# Estimates from a network trained on simulations for known or invented materials (not calculations)

Calculations on the (001) surface of PuSe5 (Cmcm) with ML-r2SCAN+rVV10 yield a surface energy γ of 0.17 J/m2.
With ML-r²SCAN, we obtain for a dilute As solute in Sc (P63/mmc) an enthalpy of dissolution of the solute from its elemental form of -2.27 eV.